Machine-learning estimates, not calculations

Within ML-predicted HSE06 hybrid DFT, the Y_{Si}–O_{N} center in beta-silicon nitride [#176] is found to have a binding energy E_b (energy released on pairing) for neutral pair from neutral constituents of 5.23 eV.
The Re_{Zn}–Li_{Zn} center in zinc oxide (ZnO) was studied in ML-estimated HSE06 hybrid DFT, where its binding energy E_b (energy released on pairing) for Li_{Zn}⁻ + Re_{Zn}⁺ ⇌ (Li_{Zn}–Re_{Zn})⁰ equals 0.58 eV.